Output of a DFT surrogate for possibly hypothetical materials (not simulated directly).

Al₆ScZr₂ (space group P6/mmm) | ML-DFT (r2SCAN) | plasma frequency 4.2 eV
Na₆Nb₃Pd₅Te₃ (space group P6/mmm) | ML-DFT (r2SCAN) | plasma frequency 2.7 eV
Ca5Au3 (space group I4/mcm) | ML-r2SCAN, from the Fermi surface | mean plasma energy ħω_p 2.8 eV
Fe₃GaP₄ (space group Pm) | ML-DFT (r2SCAN) | plasma frequency 1.8 eV